Calculated results with some random noise added

According to approximate HSE, the F_{O}–Sn_{Zn} center in wurtzite zinc monoxide (P6₃mc) has an E_b (positive if bound) for Fermi energy at mid-gap of -1.85 eV.